Surrogate-model predictions

According to ML-predicted r2SCAN+rVV10, F-43m AlAs(111)B on P-3m1 CaMg2Sb2(0001) has a work of separation per unit area of 1.31 J m⁻².